# A fitted model's guesses for known or invented materials

When the Al–Mn antisite pair in Al12 Ce1 Mn5 in Imma (charge: 0) is calculated with ML-DFT-r2SCAN, the energy to exchange two nearby atoms is 0.6 eV.
When Ti4Pt2In5 in P2/m is calculated with ML-DFT-r2SCAN, the plasma frequency is 2.2 eV.
When Bi2 S5 Sn2 Te4 Zn4 in P3̄m1 is calculated with ML-r2SCAN+rVV10, the formation energy is -0.5 eV/atom.
We ran ML-r2SCAN+U on Ga2 Mn1 Mo1 O8 in Pnma (temperature: 300 K) and found that its isotopically pure lattice thermal conductivity is 6 W/(m K).
When a K interstitial in K2 O4 W1 in P31m (in the growth regime where the defect forms most readily) is calculated with ML-r2SCAN with HSE06 band edges (remark: further charges may be stable), the formation energy with Fermi level in mid gap is -0.2 eV.
We ran an ML model of the study of a defect (r2SCAN+rVV10, against HSE06's band edges) on interstitial H in Na3 O1 Sb1 in Cmc2₁ (remark: further charges may be stable) and found that its defect's formation energy in mid-gap, under the growth that favours it is 1.1 eV.
When Cr1 O4 Sc1 Zn1 in Imma is calculated with ML-r2SCAN+U, the shear modulus is 78 GPa.
When Sb1 Si1 in Cmcm is calculated with ML-DFT-r2SCAN, the resistivity at 300 K is 20 μΩ cm.
When F30 Ga7 K1 Si2 in C2/c is calculated with ML-DFT-r2SCAN, the formation energy is -3.1 eV/atom.
When the Pb (111)–WB (110) interface is calculated with ML-r2SCAN+rVV10 (remark: this method failed a lab check), the work of separation is 1.5 J/m².
We ran ML-DFT-r2SCAN on HfTiGa2Pd2Au18 in Pmm2 and found that its plasma frequency is 4.1 eV.
We ran ML-r2SCAN+rVV10 on C₅H₁₂N₂O in C2/c and found that its formation energy is -0.3 eV/atom.
When Sc8Fe2Bi in C2/m is calculated with ML-DFT-r2SCAN, the estimated band gap is 0.0 eV.
When Co2 O4 Tl1 in P2₁/m is calculated with ML-DFT-r2SCAN, the resistivity at 300 K is 40 μΩ cm.
When β-Al0.25In0.5Ga1.25O3/β-Ga2O3 on β-Al1.5Ga0.5O3(001) is calculated with an ML model of a dielectric-dependent hybrid + SOC (remark: this method failed a lab check), the electron barrier from the first layer into the second is 0.3 eV.
We ran ML-r2SCAN+rVV10 on C14H10IN in Cc and found that its electron effective mass is 6 m_e.
When the interface of La₀.₅Bi₀.₅InO₃ with SrSnO₃, strained to LaIn₀.₅Lu₀.₅O₃ (001) is calculated with an ML model of a dielectric-dependent hybrid + SOC (remark: this method failed a lab check), the hole barrier from the first layer into the second is 1.1 eV.
We ran ML-DFT-r2SCAN on La8 O28 Si7 V1 in P1 and found that its estimated band gap is 1.2 eV.
We ran ML-DFT-r2SCAN on the (100) surface of Mn1 Pt2 Zn1 in Pmma and found that its work function is 4.8 eV.
When Ir1 La1 Rh1 in Imma is calculated with ML-DFT-r2SCAN, the bulk modulus is 168 GPa.
We ran ML-DFT-HSE06 on an O atom occupying an As lattice site in As4 Be2 Ge1 Si1 in I4̄ (remark: further charges may be stable) and found that its transition level above valence band (+1/0) is 0.2 eV.
We ran ML-r2SCAN+rVV10 on Cl6 Cu1 Fr1 in P1̄ and found that its hole mass is 4 m_e.
When Bi1 O6 S1 Ta1 in P4₂nm is calculated with ML-r2SCAN+U and HSE06, the static dielectric constant is 41.
We ran ML-r2SCAN+rVV10 on face-centered cubic Pd (111) deposited on hexagonal BAs (0001), fit 2 (remark: this method failed a lab check) and found that its work of separation is 2.1 J/m².
We ran ML-r2SCAN+rVV10 on bilayer PbAs2Te4 (remark: this method failed a lab check) and found that its work of separation is 0.34 J/m².
We ran ML-r2SCAN+rVV10 with HSE06 band edges on a Nd atom occupying a Sr lattice site in As1 O1 Sb1 Sr4 in I4mm (in the growth regime where the defect forms most readily) (remark: further charges may be stable) and found that its formation energy with Fermi level in mid gap is -0.2 eV.
When a F-site vacancy in rhombohedral SmOF is calculated with ML-r2SCAN with HSE06 band edges (remark: further charges may be stable; 4f levels left out), the transition level above valence band (+1/0) is 4.9 eV.
When the Ir (001)–LaGaO₃ (120) interface is calculated with ML-r2SCAN+rVV10 with HSE06 band edges, the electron barrier is 2.8 eV.
We ran ML-r2SCAN+rVV10 on ML TiS₃ on a Ga (010) electrode and found that its unrelaxed work of separation is 1.0 J/m².
When Au5 Ga3 in C2/c is calculated with ML-DFT-PBEsol, the resistivity at 300 K is 27 μΩ cm.
When PbSnO3/CaZrO3 on Sr0.5Pb0.5HfO3(001) is calculated with an ML model of a dielectric-dependent hybrid + SOC (remark: this method failed a lab check), the hole barrier from the first layer into the second is 0.9 eV.
When the (0001) surface of Al2 Ca1 O8 Zr2 in P3̄c1 is calculated with ML-DFT-r2SCAN, the ionization potential is 5.5 eV.